{"formula": "Ge11In11Se78 glass", "xc": "ML-r2SCAN with HSE06's shift", "remark": "a learned potential made the glass; this method failed a lab check", "estimated Tauc gap [eV]": 1.5}
{"formula": "As18Se60Te22 glass", "xc": "ML-r2SCAN with HSE06's shift", "remark": "a learned potential made the glass; this method failed a lab check", "estimated Tauc gap [eV]": 1.1}
{"formula": "BTiOxNy glass (B:Ti = 60:40, O:N = 86:14)", "xc": "ML-r2SCAN with HSE06's shift", "remark": "a learned potential made the glass; this method failed a lab check", "estimated Tauc gap [eV]": 3.8}
{"formula": "As27Se42Ta31 glass", "xc": "ML-r2SCAN with HSE06's shift", "remark": "a learned potential made the glass; this method failed a lab check", "estimated Tauc gap [eV]": 1.9}
{"formula": "Hf0.7Se0.2Sb0.1 glass", "xc": "ML-r2SCAN with HSE06's shift", "remark": "a learned potential made the glass; this method failed a lab check", "estimated Tauc gap [eV]": 2.6}
{"formula": "TaZrOxNy glass (Ta:Zr = 89:11, O:N = 71:29)", "xc": "ML-r2SCAN with HSE06's shift", "remark": "a learned potential made the glass; this method failed a lab check", "estimated Tauc gap [eV]": 3.5}
{"formula": "amorphous Si89Y11 oxide", "xc": "ML-r2SCAN with HSE06's shift", "remark": "a learned potential made the glass; this method failed a lab check", "estimated Tauc gap [eV]": 6.8}
{"formula": "In0.71K0.19Na0.1O1.21 glass", "xc": "ML-r2SCAN with HSE06's shift", "remark": "a learned potential made the glass; this method failed a lab check", "estimated Tauc gap [eV]": 2.2}
{"formula": "B0.47Si0.39P0.14O1.835 glass", "xc": "ML-r2SCAN with HSE06's shift", "remark": "a learned potential made the glass; this method failed a lab check", "estimated Tauc gap [eV]": 8.0}
{"formula": "amorphous Ge71Sb29 oxide", "xc": "ML-r2SCAN with HSE06's shift", "remark": "a learned potential made the glass; this method failed a lab check", "estimated Tauc gap [eV]": 4.0}
{"formula": "amorphous As39Sb13Te43Se5", "xc": "ML-r2SCAN with HSE06's shift", "remark": "a learned potential made the glass; this method failed a lab check", "estimated Tauc gap [eV]": 0.7}
{"formula": "Al0.51Si0.33P0.16O1.825 glass", "xc": "ML-r2SCAN with HSE06's shift", "remark": "a learned potential made the glass; this method failed a lab check", "estimated Tauc gap [eV]": 6.6}
{"formula": "As47Ge23Zr30 glass", "xc": "ML-r2SCAN with HSE06's shift", "remark": "a learned potential made the glass; this method failed a lab check", "estimated Tauc gap [eV]": 1.8}
{"formula": "Si0.48K0.26Zn0.26O1.35 glass", "xc": "ML-r2SCAN with HSE06's shift", "remark": "a learned potential made the glass; this method failed a lab check", "estimated Tauc gap [eV]": 4.4}
{"formula": "In0.77Zr0.12Nb0.11O1.67 glass", "xc": "ML-r2SCAN with HSE06's shift", "remark": "a learned potential made the glass; this method failed a lab check", "estimated Tauc gap [eV]": 3.0}
{"formula": "AlZrOxNy glass (Al:Zr = 56:44, O:N = 59:41)", "xc": "ML-r2SCAN with HSE06's shift", "remark": "a learned potential made the glass; this method failed a lab check", "estimated Tauc gap [eV]": 3.6}
{"formula": "amorphous Hf47La28Sc25 oxide", "xc": "ML-r2SCAN with HSE06's shift", "remark": "a learned potential made the glass; this method failed a lab check", "estimated Tauc gap [eV]": 5.4}
{"formula": "P4Sb42Se54 glass", "xc": "ML-r2SCAN with HSE06's shift", "remark": "a learned potential made the glass; this method failed a lab check", "estimated Tauc gap [eV]": 1.3}
{"formula": "Ga0.38Ta0.32Nb0.24Lu0.06O2.06 glass", "xc": "ML-r2SCAN with HSE06's shift", "remark": "a learned potential made the glass; this method failed a lab check", "estimated Tauc gap [eV]": 4.5}
{"formula": "Si0.52Mg0.33Al0.15O1.595 glass", "xc": "ML-r2SCAN with HSE06's shift", "remark": "a learned potential made the glass; this method failed a lab check", "estimated Tauc gap [eV]": 6.1}
{"formula": "amorphous Nb46Ti43Si11 oxide", "xc": "ML-r2SCAN with HSE06's shift", "remark": "a learned potential made the glass; this method failed a lab check", "estimated Tauc gap [eV]": 4.1}
{"formula": "amorphous Si78P15Zr7 oxide", "xc": "ML-r2SCAN with HSE06's shift", "remark": "a learned potential made the glass; this method failed a lab check", "estimated Tauc gap [eV]": 6.3}
{"formula": "amorphous B48Fe23Si20Al9 oxide", "xc": "ML-r2SCAN with HSE06's shift", "remark": "a learned potential made the glass; this method failed a lab check", "estimated Tauc gap [eV]": 4.8}
{"formula": "amorphous Zr65Li35 oxide", "xc": "ML-r2SCAN with HSE06's shift", "remark": "a learned potential made the glass; this method failed a lab check", "estimated Tauc gap [eV]": 5.2}